Estimates, from a fitted model

compound | ML-estimated E_g [eV]
Ni<sub>2</sub>PHO<sub>5</sub> | 4.36
NiMo<sub>0.8</sub>Cr<sub>0.2</sub>O<sub>4</sub> (space group P2/c, #13) | 1.49
CsCu3Se2O8 | 2.52
ReCl<sub>3.6</sub>Br<sub>0.4</sub> | 1.35
In<sub>0.89</sub>Ni<sub>0.11</sub>TaO<sub>4</sub> | 4.50
TlPTeS<sub>4</sub> | 2.17
LaB0.4Bi0.6SSeO | 1.29
Cs0.08Rb1.92H4Pd | 3.61